Surrogate-model predictions

Formula; Functional; Remark; Work of separation [J/m²]
cubic NiMnSb(111) grown on Mn5Si3-type Y5Si3(0001); ML-estimated r²SCAN+rVV10; -; 2.52
orthorhombic Cu3Sn(021) grown on rhombohedral KPrS2(0001); ML-estimated r²SCAN+rVV10; this method failed a lab check: work of separation; 0.4